ML-r²SCAN+U+rVV10 predicts that the (001) surface of Cs2WCl6 in C2/m (from the bulk band edges) has an ionization potential of 5.59 eV.
ML-DFT (r2SCAN) predicts that a (10-2)-oriented surface of Rb2LiLa(AsO3)2 in P21/c, No. 14 (from the bulk band edges) has an ionization potential of 4.62 eV.
ML-hybrid DFT (HSE06) predicts that a (31-1)-oriented surface of Sc3SbO3 in C2/m, No. 12 (from the bulk band edges) has an ionization potential of 3.55 eV.
ML-DFT (r2SCAN) gives a (10-11)-oriented surface of Er2TeF4 in R-3m, No. 166 (from the bulk band edges) (remark: 4f levels left out) an ionization potential of 5.01 eV.
ML-hybrid DFT (HSE06) predicts that a (100)-oriented surface of ZnMn2F6 in P42/mnm, No. 136 (from the bulk band edges) has an ionization potential of 8.09 eV.
ML-hybrid DFT (HSE06) gives a (100)-oriented surface of LaYMoO5 in F-43m, No. 216 (from the bulk band edges) an ionization potential of 3.86 eV.
ML-r²SCAN+rVV10 predicts that the (001) surface of KGaI4 in P21/c (from the bulk band edges) has an ionization potential of 6.53 eV.
ML-r²SCAN+U gives the (01-1) surface of Li6Co2O7 in P-1 (from the bulk band edges) an ionization potential of 5.11 eV.
ML-DFT (r2SCAN) gives a (010)-oriented surface of Ca2YNbO6 in P21/c, No. 14 (from the bulk band edges) an ionization potential of 6.58 eV.
ML-hybrid DFT (HSE06) predicts that a (10-10)-oriented surface of CsTaW6S14 in P-6, No. 174 (from the bulk band edges) has an ionization potential of 4.99 eV.
ML-hybrid DFT (HSE06) predicts that a (041)-oriented surface of barium metaniobate (BaNb2O6) in Pbam, No. 55 (from the bulk band edges) has an ionization potential of 7.01 eV.
ML-r²SCAN+U gives the (100) surface of CuAlO(AsO4) in P21/c (from the bulk band edges) an ionization potential of 8.04 eV.
ML-hybrid DFT (HSE06) predicts that a (101)-oriented surface of Y4Bi8Ta3SbO28 in P2/m, No. 10 (from the bulk band edges) has an ionization potential of 6.47 eV.
ML-DFT (r2SCAN) predicts that a (001)-oriented surface of zinc pyrovanadate (Zn2V2O7) in C2/c, No. 15 (from the bulk band edges) has an ionization potential of 7.26 eV.
ML-hybrid DFT (HSE06) predicts that a (001)-oriented surface of BaIn2O4 in Cccm, No. 66 (from the bulk band edges) has an ionization potential of 5.74 eV.
ML-hybrid DFT (HSE06) gives the (100) surface of KAlBi in P21/c (from the bulk band edges) an ionization potential of 2.56 eV.